1. MnMo2O7 (P-1), at 300 K: ML-r2SCAN+U isochoric volumetric heat capacity 2.1 MJ/(m³ K)
2. Sr₂As₃O₉I (#147), at a temperature of 300 K: ML-r²SCAN isochoric volumetric heat capacity 2.0 MJ/(m³ K)
3. Sr₂SbN₃ (#36), at a temperature of 300 K: ML-r²SCAN isochoric volumetric heat capacity 1.8 MJ/(m³ K)
4. SrInS₃ (#2), at a temperature of 300 K: ML-r²SCAN isochoric volumetric heat capacity 1.5 MJ/(m³ K)
5. ZnPSeS₂ (#12), at a temperature of 300 K: ML-r2SCAN+rVV10 isochoric volumetric heat capacity 1.8 MJ/(m³ K)
6. CdZn2BeS4 (I-42m), at 300 K: ML-r2SCAN+rVV10 isochoric volumetric heat capacity 1.9 MJ/(m³ K)
7. Sr₃Te₂S (#164), at a temperature of 300 K: ML-r2SCAN+rVV10 isochoric volumetric heat capacity 1.2 MJ/(m³ K)
8. Li₂MnO₃(TeO₃) (#14), at a temperature of 300 K: ML-r²SCAN isochoric volumetric heat capacity 3.0 MJ/(m³ K)
9. tin ditelluride (SnTe₂) (#166), at a temperature of 300 K: ML-r2SCAN+rVV10 isochoric volumetric heat capacity 1.2 MJ/(m³ K)
10. ZrTiZn₆S₁₀ (#26), at a temperature of 300 K: ML-r2SCAN+rVV10 isochoric volumetric heat capacity 1.8 MJ/(m³ K)
11. Ta₂Ge₇Te₇S₅ (#4), at a temperature of 300 K: ML-r2SCAN+rVV10 isochoric volumetric heat capacity 1.5 MJ/(m³ K)
12. lithium zinc nitride (LiZnN) (#216), at a temperature of 300 K: ML-r²SCAN isochoric volumetric heat capacity 3.2 MJ/(m³ K)
13. ErSc3GeO7 (P63mc), at 300 K: ML-r²SCAN isochoric volumetric heat capacity 2.5 MJ/(m³ K)
14. Mg₂TeSe (#122), at a temperature of 300 K: ML-r2SCAN+rVV10 isochoric volumetric heat capacity 1.3 MJ/(m³ K)
15. YLiCr₂O₈ (#82), at a temperature of 300 K: ML-r²SCAN isochoric volumetric heat capacity 2.7 MJ/(m³ K)
16. TlCrBr₄ (#112), at a temperature of 300 K: ML-r2SCAN+rVV10 isochoric volumetric heat capacity 1.2 MJ/(m³ K)
17. Zn₂CaSeO₆ (#15), at a temperature of 300 K: ML-r2SCAN+U isochoric volumetric heat capacity 2.7 MJ/(m³ K)
18. Bi2B3P3SeS8 (R-3m), at 300 K: ML-r²SCAN isochoric volumetric heat capacity 1.5 MJ/(m³ K)
19. Zn₃Ga₂Se₆ (#146), at a temperature of 300 K: ML-r2SCAN+rVV10 isochoric volumetric heat capacity 1.6 MJ/(m³ K)
20. K₂Zn₂Be₃F₁₂ (#198), at a temperature of 300 K: ML-r²SCAN isochoric volumetric heat capacity 2.5 MJ/(m³ K)
21. Li₃BeAlGe₂O₈ (#18), at a temperature of 300 K: ML-r²SCAN isochoric volumetric heat capacity 2.6 MJ/(m³ K)
22. CaB₂C₂ (#140), at a temperature of 300 K: ML-r²SCAN isochoric volumetric heat capacity 2.1 MJ/(m³ K)
23. K10Ag3Au3SCl20 (C2/c), at 300 K: ML-r2SCAN+rVV10 isochoric volumetric heat capacity 1.5 MJ/(m³ K)
24. Ca₂NiSeO₆ (#15), at a temperature of 300 K: ML-r2SCAN+U isochoric volumetric heat capacity 2.8 MJ/(m³ K)